Estimated by a model fitted to DFT

rhombohedral BaGeF$_{6}$(10$\bar{1}$0) grown on cubic SrO(100) by surrogate r2SCAN+rVV10 → work of separation 0.4 J/m²